Estimated by a model fitted to DFT

We ran surrogate r²SCAN+rVV10 on P4/mmm NbIr(100) on P63/mmc TaS2(0001) and found that its interfacial work of separation is 3 J/m^2.